Surrogate-model predictions

Calculations on migration of interstitial S in GaAs (space group F-43m) (zinc-blende, charge +1) with ML-predicted HSE06 yield a migration barrier of 1 eV.

With ML-predicted r2SCAN, we obtain for Rh-site C with an adjacent Rh vacancy in Rh (fcc) a migration barrier of 1.3 eV.

Calculations on interstitial Mg in charge state +2 in tetragonal ZrO2 with estimated HSE06 yield an activation energy for migration of 2.09 eV.

With surrogate r2SCAN, we obtain for the 0 state of S interstitial in wurtzite BeO a migration barrier of 1.45 eV.